Zn0.5625Cd0.25Mg0.1875Te–InSb0.125As0.875 heterointerface on InAs(001) / ML-HSE06 + SOC (remark: this method failed a lab check) / E_c(InAs0.875Sb0.125) - E_c(Zn0.5625Cd0.25Mg0.1875Te) -1.4 eV